As₂₅La₂₁Mg₁₄Sb₅ [Cm] by ML-PBEsol + spin-orbit coupling → bulk resistivity at room temperature 94 μΩ-cm
VPdAl2 [P4/mmm] by ML-PBEsol + spin-orbit coupling → bulk resistivity at room temperature 22.5 μΩ-cm
Ir₂La₃Pt₉Si₂Tb [Cmc2₁] by ML-r²SCAN → bulk resistivity at room temperature 57 μΩ-cm
NbP₅Tb₄ [I4/mmm] by ML-r²SCAN → bulk resistivity at room temperature 43.0 μΩ-cm
Cu₃Se₅Y₂ [R3̄m] by ML-r²SCAN → bulk resistivity at room temperature 92 μΩ-cm
Al₉Au₄Ni₃ [I4/m] by ML-GGA-PBEsol → bulk resistivity at room temperature 11.5 μΩ-cm
Ba₂P₂Pd [C2/m] by ML-r²SCAN → bulk resistivity at room temperature 100 μΩ-cm
Sc7HfO4 [Amm2] by ML-r²SCAN → bulk resistivity at room temperature 104 μΩ-cm
NaPbSc₂ [Pmma] by ML-r²SCAN → bulk resistivity at room temperature 86 μΩ-cm
LaSr2 [Fd-3m] by ML-r²SCAN → bulk resistivity at room temperature 69 μΩ-cm
CaPt2 [Fd-3m] by ML-PBEsol + spin-orbit coupling → bulk resistivity at room temperature 30.3 μΩ-cm
Ir₁₀Mg₅Ni₃Rh₁₈ [I222] by ML-r²SCAN → bulk resistivity at room temperature 43.6 μΩ-cm